Estimates, from a fitted model

For each compound: ML-estimated C11 [GPa]; ML-estimated Debye temperature θ_D [K]; ML-estimated highest phonon frequency ω_max [cm⁻¹]; ML-estimated modulus of rigidity [GPa]; ML-estimated melting point [K]
Gd3Cu4, 97 200 183 21.5 1000
Ta0.06W0.94, 510 374 249 159 3500
Y0.96Er0.04, 75 236 155 25.2 1700
LiCaF3, 133 548 431 44.1 1200
Sr3Ta3N7, 259 390 830 86 2100
OsAu4, 235 175 161 40.6 1300
R3m Ga0.01In0.99Se, 70 173 232 14.7 1100
Os3Sc7, 153 285 297 42.6 1700